Machine-learning estimates, not calculations

ML-estimated r2SCAN run on SiC (F-43m), Ta migration by the interstitial mechanism, 3C, charge +2 finished: migration energy = 1.96 eV